Surrogate-model predictions for known or invented materials:

BiCCrO5 (P-3m1) by ML-HSE06 → predicted band gap 3.64 eV
FeHfLi2O4 (Pmn21) by ML-HSE06 → predicted band gap 3.19 eV